Neural-network predictions for materials that may not exist (not calculations):

## triclinic Co1 Mn1 O5 Y1 (P$\bar{1}$)
ML-r2SCAN+U results
hole mass: 3.3 m_e

## triclinic C$_{12}$H$_{12}$CdCl$_2$N$_2$O$_2$ (P$\bar{1}$), vacancy on the nitrogen sublattice ($\mathrm{V_{N}}$)
ML-HSE06 results
remark: further charges may be stable
transition level above valence band (+1/0): 2.01 eV

## amorphous Al72Bi15Zn13 oxide
ML-r2SCAN+rVV10 results
remark: a learned potential made the glass
Young's modulus: 118 GPa

## cubic Fe (100) contact on orthorhombic P (010)
ML-r2SCAN+rVV10 with HSE06 band edges results
remark: this method failed a lab check
electron barrier: 0.36 eV

## monoclinic I2 Mo2 O5 (C2/c)
ML-r2SCAN results
electronic permittivity by r2SCAN: 9.6

## Pd3Cr2 (P42/mnm), (310) surface
ML-r2SCAN results
work function: 4.40 eV

## hexagonal Sc2 Si3 Zr3 (P6$_3$/mcm), (10$\bar{1}$1)-oriented surface
ML-r2SCAN results
work function: 3.32 eV

## monoclinic B3 Cu2 F1 Fe2 H4 O6 (C2)
ML-HSE06 results
estimated band gap: 3.04 eV

## InSe monolayer on a HfN (100) electrode
ML-r2SCAN+rVV10 results
unrelaxed work of separation: 2.21 J/m²

## Ge/Si0.875Ge0.125 on Si(001)
ML-HSE06 with spin–orbit coupling results
remark: this method failed a lab check
hole barrier from the first layer into the second: 0.93 eV

## tetragonal Ni2 Pd1 Ti2 (P4/mbm)
ML-r2SCAN results
estimated band gap: 0.00 eV

## tetragonal strontium phosphide (I$\bar{4}$2d), at 300 K
ML-r2SCAN results
isotopically pure lattice thermal conductivity: 1.42 W/(m K)